Estimates, from a fitted model

Table. ML-estimated bulk modulus B [GPa].
LiSi3BO8 80
Fe0.09SeZn0.91 62
Al3Cd5F19 79
SrNi0.15Pt2.85B0.32 156
Al0.5Hf0.44F3.56 94
GeI3 9.2
Al2Si0.935O4.408F1.64H0.36 157
Te3P4 19.6